ML-r²SCAN predicts that one yttrium and one strontium atom with their lattice sites swapped in orthorhombic AuSrY₂ in Cmcm, no. 63 (charge: 0) has an energy cost of swapping two nearby atoms of 0.43 eV.